Estimates, from a fitted model

Columns: ML-estimated fundamental band gap [eV]; ML-estimated bulk modulus B [GPa]; ML-estimated thermal conductivity k [W/(m K)]; ML-estimated coefficient of thermal expansion [10⁻⁶/K]
FeTaO2Li | 0.60 163 6.7 11
LiAl2CuSe4 | 3.08 60 2.27 9
Na0.69Ag2.31SBr | 1.55 37.8 0.311 28
Ag2CoSnS4 | 1.52 55 0.93 6.4
Hf0.95Ti0.05O2 | 4.62 191 4.91 6.2
Zn0.84Cu2Cd0.16SnS4 | 1.48 70 3.48 9
Tb4Zr(SeO)4 | 1.20 96 1.68 11
Ba4GaAgSe6 | 2.31 42.4 0.65 15
Na2Mo(I2O7)2 | 3.24 31.1 0.96 28
CaK2Ni2S4O16 | 4.54 44.3 2.59 17
Na3Sb0.2Al0.8Te3 | 2.04 18.0 0.67 28
ZnBi2S4 | 1.37 36.8 0.90 13
Zn2.23Cd0.77P2 | 1.12 69 2.15 14
FeAs0.95Si0.05S | 0.15 126 10.0 10
Zr2TaAg2S6 | 0.77 73 0.84 11
In0.34Ga0.66N | 2.20 167 32.3 4.5
GeS0.1Se0.9 | 1.21 36.2 1.36 14
Rb2TaAgTe4 | 1.53 13.3 0.63 28
La2VCuO6 | 0.97 137 2.25 12
Al2GePbSe6 | 2.03 31.7 0.71 11
KTbSe2 | 3.02 39.2 2.67 16
FeAl2 | 0.20 134 9.2 13
Cd0.21Ni0.79Se | 0.57 82 7.7 14
RhClO (Pmmn) | 1.71 38.5 14.8 13